Surrogate-model predictions for known or invented materials.

## Ba3Sr6MgB8Pb2O24 (C2/c)
ML-r²SCAN results
valence-band hole effective mass: 4.7 mₑ

## Al2VS4 (C2/m)
ML-r²SCAN results
valence-band hole effective mass: 2.91 mₑ

## Ba2LuCuO4 (P4/mmm)
ML-r²SCAN results
valence-band hole effective mass: 3.01 mₑ

## Rb2HgPdBr6 (P4/mmm)
ML-r2SCAN+rVV10, without spin-orbit coupling, averaged at 300 K, over all directions results
direction-averaged hole mass: 0.49 mₑ

## CsNp(AsSe4)2 (P-3)
ML-r²SCAN results
valence-band hole effective mass: 3.01 mₑ

## C10H6CuN4NiS4 (P42/mmc)
ML-r2SCAN+rVV10 results
valence-band hole effective mass: 6.2 mₑ

## NaRbSnBr6 (Cmm2)
ML-r2SCAN+rVV10 results
valence-band hole effective mass: 3.8 mₑ

## Cd2SnO4 (Fd-3m)
ML-r²SCAN results
valence-band hole effective mass: 2.52 mₑ

## Cu7FeV8O32 (Cm)
ML-r2SCAN+U results
valence-band hole effective mass: 4.0 mₑ

## Hf(BH4)4 (P-43m)
ML-r2SCAN+rVV10 results
valence-band hole effective mass: 2.34 mₑ

## Ba4NaSi4As7 (I222)
ML-r2SCAN+rVV10 results
valence-band hole effective mass: 1.09 mₑ

## BiAl3Te3 (P-1)
ML-r²SCAN results
valence-band hole effective mass: 0.69 mₑ

## ScBiF6 (P-4)
ML-r2SCAN+U+rVV10 results
valence-band hole effective mass: 1.79 mₑ

## RbTlGeSeS2 (C2/m)
ML-r2SCAN+rVV10 results
valence-band hole effective mass: 1.09 mₑ

## Cu4ZrSe4 (P-43m)
ML-r²SCAN results
valence-band hole effective mass: 1.25 mₑ

## K3AsO3Se (P2_1/m)
ML-r²SCAN results
valence-band hole effective mass: 11.7 mₑ

## RbLiHgS2 (P6_3/m)
ML-r2SCAN+rVV10 results
valence-band hole effective mass: 1.53 mₑ

## Ti2Tl3V2Cl3O18 (P-1)
ML-r²SCAN results
valence-band hole effective mass: 5.4 mₑ

## Mg2ZnAsP (Cmc2_1)
ML-r²SCAN results
valence-band hole effective mass: 0.51 mₑ

## C5H5BBrF4N (C2/c)
ML-r2SCAN+rVV10 results
valence-band hole effective mass: 5.0 mₑ

## Ca2NiPoO6 (P3m1)
ML-r2SCAN+U results
valence-band hole effective mass: 2.64 mₑ

## CuAs5O12 (C2)
ML-r2SCAN+U results
valence-band hole effective mass: 11.0 mₑ

## Cs2CaHgF6 (Fm-3m)
ML-r2SCAN+rVV10 results
valence-band hole effective mass: 2.97 mₑ

## BaSrCrO4 (P2_1/m)
ML-r2SCAN+U results
valence-band hole effective mass: 14.0 mₑ

## Ag2WTe4O12 (C2/c)
ML-r²SCAN results
valence-band hole effective mass: 6.7 mₑ

## La2ZnHgO6 (P-1)
ML-r2SCAN+U results
valence-band hole effective mass: 2.43 mₑ

## SrMo3(CaO3)4 (P1)
ML-r2SCAN+U results
valence-band hole effective mass: 7.2 mₑ

## Sr3CaMnO6 (R-3c)
ML-r2SCAN+U results
valence-band hole effective mass: 4.2 mₑ

## B10H10Br2Zn2N2 (P-1)
ML-r2SCAN+rVV10 results
valence-band hole effective mass: 3.5 mₑ

## Sc6V4As2O21 (Fd-3m)
ML-r2SCAN+U results
valence-band hole effective mass: 8.5 mₑ

## Mg5Zn(NO3)(OH)7F4 (P2_1)
ML-r2SCAN+rVV10 results
valence-band hole effective mass: 13.3 mₑ

## Y2Te5O13 (P-1)
ML-r2SCAN+rVV10 results
valence-band hole effective mass: 2.39 mₑ